Surrogate-model predictions

Crystal; Space group; System; Method; Remark; Result
zircon-type HfSiO4; I41/amd; interstitial Ta diffusion, singly positive; surrogate r2SCAN meta-GGA; -; migration barrier 0.69 eV
baddeleyite (ZrO2); -; I–Fe complex (IO–FeZr); ML-HSE06 hybrid DFT; -; binding energy (positive if they attract) (between neutral defects) 4.74 eV
C; Fd-3m; Pd on C's site next to S on C's site; estimated HSE06 hybrid DFT; shallow levels aren't counted; transition level above valence band (0/-1) 4.18 eV
zincblende Si0.5Ge0.5; -; O–Sn complex (O_i–Sn_Ge), an ordered alloy; estimated HSE06 hybrid DFT; -; binding energy (positive if they attract) (Sn_Ge(0) + O_i(0) → Sn_Ge–O_i(0)) 0.02 eV
argutite (GeO2); -; vacancy–Mo complex (VO–MoGe); estimated HSE06 hybrid DFT; shallow levels aren't counted; transition level above valence band (+2/+1) 2.17 eV
HfZrO4; Pc; Y on Hf's site next to interstitial Mn, an ordered alloy; ML-predicted HSE06 hybrid DFT; -; binding energy (positive if they attract) (Y_Hf(-1) + Mn_i(+5) → Y_Hf–Mn_i(+4)) 1.09 eV
zincblende ZnS; -; N–Hf complex (N_i–Hf_Zn); ML-estimated HSE06 hybrid DFT; shallow levels aren't counted; transition level above valence band (+2/+1) 0.22 eV
wurtzite ZnO; P63mc; interstitial Fe diffusion, net charge 0; estimated r2SCAN meta-GGA; -; migration barrier 0.67 eV
wurtzite AlN; P63mc; Ga on Al's site next to Se on N's site; ML-predicted HSE06 hybrid DFT; shallow levels aren't counted; transition level below conduction band (+1/0) 0.48 eV
monoclinic HfO2; P21/c; vacancy–I complex (VO–IO); ML-estimated HSE06 hybrid DFT; -; binding energy (positive if they attract) (Fermi level at the conduction band's bottom) 1.33 eV
rutile SnO2; -; H–Ag complex (H_i–Ag_Sn); ML-HSE06 hybrid DFT; -; binding energy (positive if they attract) (Fermi level at mid-gap) 1.49 eV
rhombohedral LaAlO3; R-3c; N–Mo complex (NO–MoAl); ML-estimated HSE06 hybrid DFT; shallow levels aren't counted; transition level below conduction band (+6/+4) 4.6 eV
zinc-blende GaAs; F-43m; N on As's site next to interstitial Mn; estimated HSE06 hybrid DFT; -; binding energy (positive if they attract) (N_As(0) + Mn_i(0) → N_As–Mn_i(0)) 0.35 eV
diamond cubic Si; -; N–Mn complex (N_i–Mn_i); ML-predicted HSE06 hybrid DFT; -; binding energy (positive if they attract) (Mn_i(+1) + N_i(0) → Mn_i–N_i(+1)) 2.12 eV
rutile TiO2; P42/mnm; Cr–In complex (Cr_i–In_Ti); estimated HSE06 hybrid DFT; -; binding energy (positive if they attract) (In_Ti(-1) + Cr_i(+2) → In_Ti–Cr_i(+1)) 0.25 eV
2H-WSe2; -; O–Ge complex (OSe–GeW); ML-HSE06 hybrid DFT; shallow levels aren't counted; transition level above valence band (-1/-2) 0.73 eV